# Neural-network predictions for possibly hypothetical materials

Crystal & Symmetry & System & Functional & Result \\
\hline
trigonal BaTaSbO6 & P312, no. 149 & - & ML-DFT (r2SCAN) & hole effective mass m_p* 4 m_0 \\
orthorhombic As2O5 & Pbam, no. 55 & - & ML-DFT (r2SCAN) & hole effective mass m_p* 3 m_0 \\
Gd8ScIn3O18 & P21/c & - & ML-DFT (r2SCAN) & hole effective mass m_p* 4 m_0 \\
hexagonal Co3O4 & P6322, no. 182 & - & ML-r2SCAN+U & hole effective mass m_p* 6 m_0 \\
monoclinic CuPdO3 & C2/m, no. 12 & - & ML-r2SCAN+U & hole effective mass m_p* 4 m_0 \\
rhombohedral Al2(CN2)3 & R-3c, no. 167 & - & ML-r2SCAN+rVV10 & hole effective mass m_p* 2.0 m_0 \\
hexagonal Sc2(TeO3)3 & P63/m, no. 176 & - & ML-DFT (r2SCAN) & hole effective mass m_p* 7 m_0 \\
Ca6As3RhO13 & P-3m1 & - & ML-DFT (r2SCAN) & hole effective mass m_p* 7 m_0 \\
LiAc2TaS6 & R-3 & - & ML-DFT (r2SCAN) & hole effective mass m_p* 0.7 m_0 \\
orthorhombic MnAlB3O7 & Cmme, no. 67 & - & ML-r2SCAN+U & hole effective mass m_p* 9 m_0 \\
trigonal Na3RbMo2O8 & P-3m1, no. 164 & - & ML-DFT (r2SCAN) & hole effective mass m_p* 7 m_0 \\
tetragonal La2Mg2GeO7 & P-421m, no. 113 & - & ML-DFT (r2SCAN) & hole effective mass m_p* 6 m_0 \\
rhombohedral Ac2GeI2 & R-3m, no. 166 & - & ML-r2SCAN+rVV10 & hole effective mass m_p* 1.6 m_0 \\
trigonal BiBTe3 & P-31m, no. 162 & - & ML-r2SCAN+rVV10, without spin-orbit coupling, averaged at 300 K, over all directions & average effective mass of holes 0.4 m_0 \\
monoclinic NaLa2VO6 & C2/m, no. 12 & - & ML-DFT (r2SCAN) & hole effective mass m_p* 3.2 m_0 \\
orthorhombic AgIrCl7 & Pnma, no. 62 & - & ML-DFT (r2SCAN) & hole effective mass m_p* 4 m_0 \\
Nb2Sn2PtS4O4 & Cmce & - & ML-DFT (r2SCAN) & hole effective mass m_p* 0.8 m_0 \\
Rb2La2PaS6 & C2/m & - & ML-r2SCAN+rVV10 & hole effective mass m_p* 43 m_0 \\
Mg2Al2SnTe3 & P21 & carriers: holes & ML-HSE06 with spin-orbit coupling where it matters, averaged at 300 K, over all directions & average effective mass of holes with the HSE06 hybrid functional 0.6 m_0 \\
rhombohedral CaOsF6 & R-3, no. 148 & - & ML-DFT (r2SCAN) & hole effective mass m_p* 21 m_0 \\
monoclinic Na2CaPd2Se6 & C2/m, no. 12 & - & ML-DFT (r2SCAN) & hole effective mass m_p* 1.2 m_0 \\
cubic MnZrSi2O7 & F-43m, no. 216 & - & ML-DFT (r2SCAN) & hole effective mass m_p* 14 m_0 \\
tetragonal Cs2Ga2Po4TePb & P4/mbm, no. 127 & - & ML-r2SCAN+rVV10 & hole effective mass m_p* 0.5 m_0 \\
Cs5Bi2SbAu4O10 & Cm & - & ML-DFT (r2SCAN) & hole effective mass m_p* 2.9 m_0 \\
Ba2Ca4SbP3 & P31m & - & ML-r2SCAN+rVV10 & hole effective mass m_p* 1.3 m_0 \\
K6LaY3Sc2Te12 & P-1 & - & ML-r2SCAN+rVV10 & hole effective mass m_p* 0.6 m_0 \\
tetragonal Na2SI6 & P4/mnc, no. 128 & - & ML-r2SCAN+rVV10 & hole effective mass m_p* 1.4 m_0 \\
monoclinic Rb2Li2ThTe4 & C2/m, no. 12 & - & ML-r2SCAN+rVV10 & hole effective mass m_p* 1.1 m_0 \\
rhombohedral CdAlPSe & R3m, no. 160 & - & ML-r2SCAN+rVV10 & hole effective mass m_p* 0.7 m_0 \\
orthorhombic Ho3GaO6 & Cmc21, no. 36 & - & ML-r2SCAN+rVV10, without spin-orbit coupling, averaged at 300 K, over all directions & average effective mass of holes 2.1 m_0 \\
NaRhF6 & R-3 & - & ML-DFT (r2SCAN) & hole effective mass m_p* 24 m_0 \\
KHg3SbO6 & R-3c & - & ML-DFT (r2SCAN) & hole effective mass m_p* 3.1 m_0 \\